Surrogate-model predictions

* ferroelectric orthorhombic HfO2, C-on-O substitution in the first coordination shell of Nb substituting for Hf: ML-estimated HSE06 (remark: shallow levels aren't counted) +3/-1 level, VBM-referenced 2.83 eV
* Al2O3, +3 state of the Br_O–V_O complex, corundum: ML-r2SCAN diffusion barrier 2.52 eV
* SiC, P interstitial [+3], 3C: ML-estimated r2SCAN migration enthalpy 2.43 eV